Approximate values from a learned model for known or invented materials (not calculations)

* InAsO₄·H₂O(0 1 0) surface (P1̄), from the bulk band edges: ML-HSE06 VBM depth below vacuum 8.48 eV
* Y2WO6 (P42/mnm), (101) surface, from the bulk band edges: ML-HSE06 VBM depth below vacuum 7.28 eV
* BaCdO₂(1 1 0) surface (Pnma), from the bulk band edges: ML-HSE06 VBM depth below vacuum 4.83 eV
* Ca₂Cl₂O₅Sn₂(1 1 2) surface (I4/mmm), from the bulk band edges: ML-HSE06 VBM depth below vacuum 7.18 eV
* K₂S (dipotassium sulfide) (Fm3̄m), (1 1 0) facet, from the bulk band edges: ML-HSE06 VBM depth below vacuum 4.50 eV
* PtTiS4 (Cmcm), (110) surface, from the bulk band edges: ML-r²SCAN VBM depth below vacuum 5.92 eV
* Ba₂N₂Zn(1 0 3) surface (I4/mmm), from the bulk band edges: ML-r²SCAN VBM depth below vacuum 2.46 eV
* Ba₂HoInSe₅(0 1 0) surface (Cmc2₁), from the bulk band edges: ML-r²SCAN+rVV10 (remark: 4f levels left out) VBM depth below vacuum 6.08 eV
* Sr3MnGe2O9 (Cmcm), (130) surface, from the bulk band edges: ML-r²SCAN+U VBM depth below vacuum 5.65 eV
* As₃Fe₃O₁₃Sr(1 0 0) surface (P2₁/m), from the bulk band edges: ML-HSE06 VBM depth below vacuum 8.55 eV
* SrSnSe3 (Pnma), (100) surface, from the bulk band edges: ML-HSE06 VBM depth below vacuum 5.98 eV
* S₄Sn₂Ti(0 0 1) surface (P2₁/c), from the bulk band edges: ML-r²SCAN+rVV10 VBM depth below vacuum 5.24 eV
* Mg₂SiO₄ (dimagnesium silicate) (Pnma), (1 0 0) facet, from the bulk band edges: ML-r²SCAN VBM depth below vacuum 5.79 eV
* AsFMnSr(1 1 0) surface (P4/nmm), from the bulk band edges: ML-HSE06 VBM depth below vacuum 3.97 eV
* CaTiO₃ (calcium titanium trioxide) (P2₁/m), (0 0 1) facet, from the bulk band edges: ML-HSE06 VBM depth below vacuum 7.34 eV
* ordered GaSb₀.₅P₀.₅(1 1 0) surface (I4̄2d), from the bulk band edges: ML-HSE06 VBM depth below vacuum 5.15 eV
* CsGaH₈N₄(2 1 0) surface (P4/n), from the bulk band edges: ML-r²SCAN+rVV10 VBM depth below vacuum 4.76 eV
* Na₂Pb₃S₆Zr(3 1 1̄) surface (C2/m), from the bulk band edges: ML-HSE06 VBM depth below vacuum 4.87 eV
* Mg3Al2S6 (C2/c), (001) surface, from the bulk band edges: ML-HSE06 VBM depth below vacuum 6.61 eV
* AgLa₃Se₇Si(101̄0) surface (P6₃), from the bulk band edges: ML-r²SCAN VBM depth below vacuum 5.42 eV
* Na3Au5S4 (Ccc2), (110) surface, from the bulk band edges: ML-r²SCAN+rVV10 VBM depth below vacuum 5.07 eV
* Pt15Sn14S18 (R3), (11-20) surface, from the bulk band edges: ML-r²SCAN+rVV10 VBM depth below vacuum 5.05 eV
* La₄Mn₃O₁₂Zn₂(1 0 0) surface (P1̄), from the bulk band edges: ML-HSE06 VBM depth below vacuum 4.35 eV
* BaMgTe₂(1 0 0) surface (Pnma), from the bulk band edges: ML-r²SCAN VBM depth below vacuum 5.15 eV
* CaFeO₄Sc(0 0 1) surface (P4/nmm), from the bulk band edges: ML-HSE06 VBM depth below vacuum 5.47 eV
* Ba4Nb2O9 (P21/c), (001) surface, from the bulk band edges: ML-HSE06 VBM depth below vacuum 4.28 eV
* GaO₂PrTe(1 0 0) surface (Cmc2₁), from the bulk band edges: ML-r²SCAN (remark: 4f levels left out) VBM depth below vacuum 4.49 eV
* N₃WY(0 1 0) surface (Ama2), from the bulk band edges: ML-r²SCAN VBM depth below vacuum 5.82 eV
* ClF₃RbSb(1 0 1̄) surface (P1̄), from the bulk band edges: ML-r²SCAN VBM depth below vacuum 6.47 eV
* Br₆CrMo(011̄8) surface (R3̄), from the bulk band edges: ML-HSE06 VBM depth below vacuum 6.86 eV
* RaSr4O5 (C2/m), (31-2) surface, from the bulk band edges: ML-r²SCAN VBM depth below vacuum 3.69 eV
* CrBr₂ (chromous bromide) (Pnna), (1 0 0) facet, from the bulk band edges: ML-HSE06 VBM depth below vacuum 6.78 eV